Surrogate-model predictions for real and hypothetical materials

We ran ML-r2SCAN+rVV10 on Bi26AlMg32 in P-31m and found that its B0 is 39.4 GPa. When MnLiNaO3 in C2/m is calculated with ML-r2SCAN+U, the B0 is 114 GPa. When Sn3CaTe4 in R3m is calculated with ML-r2SCAN+rVV10, the B0 is 37.9 GPa. We ran ML-r2SCAN+U on TiMnCa4O8 in P-1 and found that its B0 is 150 GPa. When Ho2Re2C3 in C2/m is calculated with ML-r²SCAN, the B0 is 185 GPa. We ran ML-r2SCAN+U on V2Sr5O12 in P-1 and found that its B0 is 70 GPa. We ran ML-r2SCAN+U on Mo16PdPt7O32 in I-42m and found that its B0 is 200 GPa. When Hf2UO4 in Cmcm is calculated with ML-r²SCAN, the B0 is 193 GPa. When GaNi2RuMn4 in I-4m2 is calculated with ML-r²SCAN, the B0 is 144 GPa. When CrHf3As3CO16 in R3 is calculated with ML-r²SCAN, the B0 is 103 GPa. When Cd7InH24Ir7 in R3m is calculated with ML-r²SCAN, the B0 is 93 GPa. We ran ML-r²SCAN on Ni4SiB in Pnma and found that its B0 is 230 GPa.